Rough figures, taken from calculations and perturbed at random

crystal, system, theory, Eb for neutral pair from neutral constituents (isolated defects minus complex) [eV]
monoclinic hafnium dioxide, copper–magnesium complex (Cu_i–Mg_Hf), approximate DFT-HSE06, 6.26